1. PbTi0.5Zr0.5O3/Y0.5Bi0.5Sc0.75Lu0.25O3 interface on Ca0.5Pb0.5HfO3(001): an ML model of a dielectric-dependent hybrid with spin–orbit coupling (remark: this method failed a lab check) conduction band offset of Y0.5Bi0.5Sc0.75Lu0.25O3 with respect to PbZr0.5Ti0.5O3 1.06 eV
2. Ba2Zr3Nb4O18 (P2_1/c), neutral O vacancy defect, O-rich: ML-r2SCAN+U energy of formation 5.72 eV
3. Ba3Mg2Bi2S8 (P1): ML-r2SCAN electronic contribution to the dielectric constant from r2SCAN 6.21
4. Pd4Mg (I4/m): ML-r2SCAN, from the Fermi surface mean intraband plasma frequency 3.94 eV